Machine-learning estimates, not calculations

surrogate HSE06 predicts that a complex of a Cu interstitial and a F interstitial in monoclinic ZrO2 (remark: shallow levels aren't counted) has a ε(+2/+1) above the valence band maximum of 1.03 eV.